Surrogate-model predictions for possibly hypothetical materials (not first-principles results):

Compound & Space group & Functional & Shear modulus [GPa] \\
\hline
NaCuZrSeS$_2$ & P$\bar{1}$ & ML-r2SCAN & 23.1 \\
ZrAl$_2$V$_6$Fe & I4mm & ML-r2SCAN & 60 \\
CaYbAsCl & R3m & ML-r2SCAN+rVV10 & 30.2 \\
As$_2$Se & P$\bar{3}$m1 & ML-r2SCAN+rVV10 & 28.0 \\